Machine-learning estimates, not calculations

Hf0.5Zr0.5O2 in hafnia's polar orthorhombic form, with Hf and Zr in alternate (001) planes, extra, interstitial K atom beside interstitial H by ML-estimated HSE06 → pair binding energy at total charge +2 -0.07 eV
bixbyite In2O3 in Ia-3, Hf on In's site next to Se on O's site by ML-HSE06 (remark: shallow levels aren't counted) → energy of the +5/+3 transition above the valence band top 0.42 eV